Ga3GeSbAs2 in No. 44 / ML-r²SCAN / elastic constant (C11) 126 GPa
Nb2Fe4O9 in No. 165 / ML-r²SCAN+U / elastic constant (C11) 272 GPa
La2CaAg2 in P4/mbm / ML-r²SCAN / elastic constant (C11) 50 GPa
Au3CsTe3 in No. 223 / ML-r²SCAN+rVV10 / elastic constant (C11) 60 GPa
Ta4Cu3Ir in P4/mmm / ML-r²SCAN / elastic constant (C11) 268 GPa
Sn3As4O13 in No. 15 / ML-r²SCAN / elastic constant (C11) 76 GPa
VHg3O4 in No. 147 / ML-r²SCAN+U / elastic constant (C11) 88 GPa
La2FeWO6 in C2/m / ML-r²SCAN+U / elastic constant (C11) 249 GPa